Estimated by a model fitted to DFT

orthorhombic Cu$_3$Ge(100)/orthorhombic Pd$_3$Te$_2$(010)
functional: estimated r2SCAN+rVV10
separation work: 1.92 J m⁻²

P-4m2 CdZnTe2(001) [zincblende (100)] on Pna21 ZnCl2(010)
functional: estimated r2SCAN+rVV10
separation work: 0.66 J m⁻²

cubic HfRu(111)/trigonal La$_2$O$_2$Se(01$\bar{1}$1)
functional: estimated r2SCAN+rVV10
remark: this method failed a lab check: work of separation
separation work: 1.82 J m⁻²

L12 ThRh$_3$(100)/cubic Ge(100)
functional: estimated r2SCAN+rVV10
remark: this method failed a lab check: work of separation
separation work: 4.67 J m⁻²

rhombohedral NaYS$_2$(0001)/zircon-type HfSiO$_4$(100)
functional: estimated r2SCAN+rVV10
separation work: 0.47 J m⁻²

P4/mbm Ta3B2(100) on F-43m BN(110)
functional: estimated r2SCAN+rVV10
remark: this method failed a lab check: work of separation
separation work: 2.16 J m⁻²

cubic Ir(100)/cubic SnF$_3$(100)
functional: estimated r2SCAN+rVV10
remark: this method failed a lab check: work of separation
separation work: 0.73 J m⁻²

B2 TiRe(110)/rhombohedral KLaTe$_2$(0001)
functional: estimated r2SCAN+rVV10
remark: this method failed a lab check: work of separation
separation work: 0.4 J m⁻²

orthorhombic Hf$_3$AlN(001)/fcc Pd(111)
functional: estimated r2SCAN+rVV10
separation work: 4.81 J m⁻²

orthorhombic Ir$_2$Si(010)/hcp Er(0001)
functional: estimated r2SCAN+rVV10
separation work: 4.51 J m⁻²

tetragonal CoPt(100)/orthorhombic KO(111)
functional: estimated r2SCAN+rVV10
remark: this method failed a lab check: work of separation
separation work: 0.65 J m⁻²

hexagonal Hf(10$\bar{1}$1)/antifluorite Rh$_2$P(100)
functional: estimated r2SCAN+rVV10
separation work: 5.65 J m⁻²

tetragonal Y$_2$BiO$_2$(001)/cubic Laves phase PrPt$_2$(111)
functional: estimated r2SCAN+rVV10
separation work: 2.48 J m⁻²

L10 MnPt(001)/perovskite CaSnO$_3$(010)
functional: estimated r2SCAN+rVV10
remark: this method failed a lab check: work of separation
separation work: 2.46 J m⁻²

cubic LiZn(111)/HfO$_2$(010) (Pbca)
functional: estimated r2SCAN+rVV10
remark: this method failed a lab check: work of separation
separation work: 1.31 J m⁻²

face-centered cubic Ni(111)/β-Mo$_2$N(001)
functional: estimated r2SCAN+rVV10
separation work: 3.78 J m⁻²

layered LiNbO$_2$(0001)/hexagonal GaN(11$\bar{2}$0)
functional: estimated r2SCAN+rVV10
separation work: 1.36 J m⁻²

Os(0001) on HfO2(001) (baddeleyite structure)
functional: estimated r2SCAN+rVV10
remark: this method failed a lab check: a work of adhesion's change between two substrates
ideal work of separation (W$_{sep}$): 1.57 J m⁻²

Fm-3m Al(110) on Fd-3m ZrW2(111)
functional: estimated r2SCAN+rVV10
separation work: 4.65 J m⁻²

R-3c Ti2O3(0001) on Pnma TlAgTe(001)
functional: estimated r2SCAN+rVV10
remark: this method failed a lab check: work of separation
separation work: 1.45 J m⁻²

hexagonal Co(10$\bar{1}$0)/cubic V$_3$Ge(100)
functional: estimated r2SCAN+rVV10
separation work: 4.08 J m⁻²

α-Pt$_2$Si(100)/trigonal CaZn$_2$P$_2$(10$\bar{1}$1)
functional: estimated r2SCAN+rVV10
remark: this method failed a lab check: work of separation
separation work: 1.58 J m⁻²

Pm-3m LaZn(100) on Pm-3m VIr3(110)
functional: estimated r2SCAN+rVV10
separation work: 4.48 J m⁻²

tugarinovite-structured MoO$_2$(010) with a Rh(111) overlayer
functional: estimated r2SCAN+rVV10
remark: this method has passed no lab check, and failed one on pairs that react
ideal work of separation (W$_{sep}$): 1.96 J m⁻²

AlB2-type ThNi$_2$(0001)/cubic LaRu$_2$(111)
functional: estimated r2SCAN+rVV10
separation work: 3.26 J m⁻²

Co2MnSn(111) (Fm-3m)/Ag2BaSnSe4(010) (I222) junction
functional: estimated r2SCAN+rVV10
remark: this method failed a lab check: work of separation
separation work: 2.11 J m⁻²

hexagonal Ta$_2$GaC(0001)/trigonal Sb$_2$Te(0001)
functional: estimated r2SCAN+rVV10
separation work: 1.95 J m⁻²

Fm-3m BaSe(100) on I-42d CuBS2(101)
functional: estimated r2SCAN+rVV10
separation work: 0.91 J m⁻²

tetragonal Nb$_3$B$_2$(111)/tetragonal MgSiAs$_2$(110)
functional: estimated r2SCAN+rVV10
remark: this method failed a lab check: work of separation
separation work: 2.93 J m⁻²

chalcopyrite-type CuPN$_2$(101)/cubic GaAs(110)
functional: estimated r2SCAN+rVV10
separation work: 1.16 J m⁻²

tetragonal CsN$_3$(100)/rhombohedral NaLuS$_2$(0001)
functional: estimated r2SCAN+rVV10
separation work: 0.6 J m⁻²

cubic LaSe(100)/cubic SrSe(100)
functional: estimated r2SCAN+rVV10
remark: this method failed a lab check: work of separation
separation work: 1.19 J m⁻²